{"compound": "La6GeSe2S3", "space_group": "C2/m", "method": "ML-r²SCAN+rVV10", "elastic constant C66 [GPa]": 35.9}
{"compound": "AgMoSnO6", "space_group": "Cm", "method": "ML-r²SCAN+rVV10", "elastic constant C66 [GPa]": 49.6}
{"compound": "Ti2Ca2Al", "space_group": "P4/mbm", "method": "ML-r²SCAN", "elastic constant C66 [GPa]": 39.5}
{"compound": "CsRbAgF4", "space_group": "Cmcm", "method": "ML-r²SCAN", "elastic constant C66 [GPa]": 9.7}
{"compound": "La2PuAl5Au12", "space_group": "P4/mmm", "method": "ML-r²SCAN", "elastic constant C66 [GPa]": 35.9}
{"compound": "BaMg7Zn5", "space_group": "Imm2", "method": "ML-r²SCAN", "elastic constant C66 [GPa]": 31.4}
{"compound": "Al4Sb3As", "space_group": "I-42m", "method": "ML-r²SCAN+rVV10 and r²SCAN", "elastic constant C66 [GPa]": 43.2}
{"compound": "Hf11ZrScInAu8", "space_group": "Pm", "method": "ML-r²SCAN", "elastic constant C66 [GPa]": 57.8}
{"compound": "WCo2S2", "space_group": "I4/mmm", "method": "ML-r²SCAN", "elastic constant C66 [GPa]": 92.2}
{"compound": "barium borophosphate (BaBPO5)", "space_group": "Pccn", "method": "ML-r²SCAN", "elastic constant C66 [GPa]": 39.0}
{"compound": "Y4Rh2CoGa", "space_group": "P4/mmm", "method": "ML-r²SCAN", "elastic constant C66 [GPa]": 40.4}
{"compound": "NbTcHo6", "space_group": "P4/mmm", "method": "ML-r²SCAN", "elastic constant C66 [GPa]": 31.2}
{"compound": "Fe2CO3", "space_group": "C2/c", "method": "ML-r²SCAN+U", "elastic constant C66 [GPa]": 32.3}
{"compound": "Sc5Ni4Pd", "space_group": "P4/mmm", "method": "ML-r²SCAN", "elastic constant C66 [GPa]": 49.2}
{"compound": "TaTi21N8O14", "space_group": "Immm", "method": "ML-r²SCAN", "elastic constant C66 [GPa]": 135.9}
{"compound": "Cs3Nb(O2)4", "space_group": "I-42m", "method": "ML-r²SCAN", "elastic constant C66 [GPa]": 14.3}
{"compound": "La4AgBi3", "space_group": "Pmm2", "method": "ML-r²SCAN", "elastic constant C66 [GPa]": 40.9}
{"compound": "Ba5OI4", "space_group": "Immm", "method": "ML-r²SCAN", "elastic constant C66 [GPa]": 12.9}
{"compound": "Ti2MnPt2CuAu2", "space_group": "P-4m2", "method": "ML-r²SCAN", "elastic constant C66 [GPa]": 28.4}
{"compound": "CaNa2SnSe4", "space_group": "I222", "method": "ML-r²SCAN+rVV10", "elastic constant C66 [GPa]": 10.6}
{"compound": "Sc3Cu2Zn4", "space_group": "C2/m", "method": "ML-r²SCAN", "elastic constant C66 [GPa]": 52.7}
{"compound": "Cs2La2PaSe6", "space_group": "C2/m", "method": "ML-r²SCAN+rVV10", "elastic constant C66 [GPa]": 18.6}
{"compound": "TiAuZnGa", "space_group": "Pmmm", "method": "ML-r²SCAN", "elastic constant C66 [GPa]": 77.2}
{"compound": "Sr2HfWO6", "space_group": "P4/mmm", "method": "ML-r²SCAN+U", "elastic constant C66 [GPa]": 77.1}
{"compound": "TeOCl2", "space_group": "P21", "method": "ML-r²SCAN", "elastic constant C66 [GPa]": 10.1}
{"compound": "Sc3Pd2Ga", "space_group": "P4/mmm", "method": "ML-r²SCAN", "elastic constant C66 [GPa]": 54.4}
{"compound": "La5Rh4AuAl15", "space_group": "I4mm", "method": "ML-r²SCAN", "elastic constant C66 [GPa]": 47.9}
{"compound": "Ti4V9Bi2Pt3", "space_group": "P4/mmm", "method": "ML-r²SCAN", "elastic constant C66 [GPa]": 59.5}
{"compound": "MnTiS4", "space_group": "P2/m", "method": "ML-r²SCAN+rVV10", "elastic constant C66 [GPa]": 52.5}
{"compound": "Cs2KNpUCuS6", "space_group": "P-1", "method": "ML-r²SCAN+rVV10", "elastic constant C66 [GPa]": 20.0}
{"compound": "MnSc2F8", "space_group": "I-42m", "method": "ML-r²SCAN+U", "elastic constant C66 [GPa]": 29.2}
{"compound": "LaNiScAl5", "space_group": "Imm2", "method": "ML-r²SCAN", "elastic constant C66 [GPa]": 77.8}